Estimated by a model fitted to DFT

4H-SiC, Mg interstitial migration, net charge 0
functional: ML-estimated DFT-r2SCAN
migration barrier: 2.16 eV